Surrogate-model predictions

3C-Ag (111) on a NaCl-type ThP (100) substrate; ML-r²SCAN+rVV10; work of separation 1.57 J/m²
tetragonal Nb4O5 (100) on a tetragonal FePt (101) substrate; ML-r²SCAN+rVV10; work of separation 3.57 J/m²
orthorhombic Sr2Ta2O7 (010) on an orthorhombic LaGaO3 (110) substrate; ML-r²SCAN+rVV10; work of separation 1.02 J/m²
P3112 V6C5(0001) on P63/mmc Os(0001); ML-r²SCAN+rVV10; work of separation 5.81 J/m²
rhombohedral Pd20Te7 (01-12) on a monoclinic NdS2 (100) substrate; ML-r²SCAN+rVV10 (remark: this method failed a lab check: work of separation); work of separation 1.23 J/m²
full-Heusler Co2MnGe (110) on a cubic SiC2N4 (110) substrate; ML-r²SCAN+rVV10 (remark: this method failed a lab check: work of separation); work of separation 0.87 J/m²
hexagonal Tc (10-11) on a tetragonal MoO2 (101) substrate; ML-r²SCAN+rVV10; work of separation 3.36 J/m²
pyrite CuS2 (100) on a body-centered cubic Mo (100) substrate; ML-r²SCAN+rVV10; work of separation 4.17 J/m²
hexagonal Mg (10-10) on a tetragonal Sn (100) substrate; ML-r²SCAN+rVV10; work of separation 1.25 J/m²
cubic Mo3Si (110) on a cubic NaF (100) substrate; ML-r²SCAN+rVV10 (remark: this method failed a lab check: work of separation); work of separation 0.86 J/m²
Fm-3m YH2(111) on Ibam Ti6Ge5(011); ML-r²SCAN+rVV10; work of separation 1.87 J/m²
hexagonal Cr2AlC (0001) on a t-HfO2 (001) substrate; ML-r²SCAN+rVV10 (remark: this method failed a lab check: work of separation); work of separation 2.22 J/m²
Fm-3m Au(111) on Pm-3m TmIn3(111); ML-r²SCAN+rVV10; work of separation 2.25 J/m²
CsCl-type TiRe (100) on a tetragonal NaMgAs (001) substrate; ML-r²SCAN+rVV10 (remark: this method failed a lab check: work of separation); work of separation 1.14 J/m²
Ni(001) on TaN(10−10) (tungsten carbide structure); ML-r²SCAN+rVV10 (remark: this method has passed no lab check, and failed one on pairs that react); work of separation 3.1 J/m²
cubic Fe (111) on a trigonal MgO2H2 (0001) substrate; ML-r²SCAN+rVV10 (remark: this method failed a lab check: work of separation); work of separation 0.45 J/m²
face-centered cubic Au (110) on a rhombohedral PdCoO2 (01-12) substrate; ML-r²SCAN+rVV10; work of separation 1.59 J/m²
cubic ScB12 (111) on a trigonal MgBr2 (0001) substrate; ML-r²SCAN+rVV10 (remark: this method failed a lab check: work of separation); work of separation 0.28 J/m²
tetragonal CoPt (101) on a tetragonal NbRu (111) substrate; ML-r²SCAN+rVV10; work of separation 4.41 J/m²
tetragonal CrO2 (110) on a rhombohedral Ti8C5 (01-12) substrate; ML-r²SCAN+rVV10; work of separation 5.84 J/m²
I-42m V3S(110) on P4/nmm BaZrN2(001); ML-r²SCAN+rVV10 (remark: this method failed a lab check: work of separation); work of separation 1.54 J/m²
Cmcm TlI(001) on Fd-3m Si(110); ML-r²SCAN+rVV10; work of separation 0.7 J/m²
MgCu2-type YPt2 (111) on a tetragonal TiAl3 (001) substrate; ML-r²SCAN+rVV10; work of separation 3.94 J/m²
cubic GaP (111)B on a tetragonal Tb2O2Te (101) substrate; ML-r²SCAN+rVV10; work of separation 1.2 J/m²
body-centered cubic V (100) on a cubic LuRh2 (110) substrate; ML-r²SCAN+rVV10; work of separation 4.88 J/m²
Pm-3m AuZn(100) on R-3c AlF3(01-12); ML-r²SCAN+rVV10 (remark: this method failed a lab check: work of separation); work of separation 0.46 J/m²
I41/amd Sn(110) on Fm-3m Th(100); ML-r²SCAN+rVV10; work of separation 2.19 J/m²
orthorhombic Y3TaO7 (110) on an orthorhombic MgSiN2 (100) substrate; ML-r²SCAN+rVV10; work of separation 1.77 J/m²
In (101) in contact with scheelite-type HfGeO4 (112); ML-r²SCAN+rVV10 (remark: this method failed a lab check: a work of adhesion's change between two substrates); work of separation 1.22 J/m²
Fm-3m Pb(111) on P4/mmm FePd(001); ML-r²SCAN+rVV10; work of separation 2.34 J/m²
cubic YMg (100) on a cubic C (100) substrate; ML-r²SCAN+rVV10 (remark: this method failed a lab check: work of separation); work of separation 5.42 J/m²
hexagonal Pm (0001) on a cubic PmPo (100) substrate; ML-r²SCAN+rVV10; work of separation 1.7 J/m²